Surrogate-model predictions for possibly hypothetical materials:

We ran ML-r2SCAN+rVV10 with HSE06 band edges on Fd-3m Si(100) on Pbca ZnAs(001) and found that its valence band offset ΔEv (positive if lower in ZnAs) is -0.12 eV. When a GaSb/InAs₁₋ₓPₓ (x = 0.75) heterostructure on a (001) Si₀.₆₅₆₂₅Ge₀.₂₁₈₇₅Sn₀.₁₂₅ substrate is calculated with ML-HSE06+SOC (remark: this method failed a lab check), the valence band offset ΔEv (positive if lower in InAs₀.₂₅P₀.₇₅) is 1.18 eV. We ran ML-GGA-PBEsol on Y₂₄NbIn₂Pd₁₀ [P-4m2, #115] and found that its resistivity ρ at 300 K is 214 μΩ cm. We ran ML-r²SCAN on RuNb₁₅N₂₀ [Cm, #8] (remark: without LO-TO splitting) and found that its maximum zone-center phonon frequency (no LO-TO splitting) is 684 1/cm.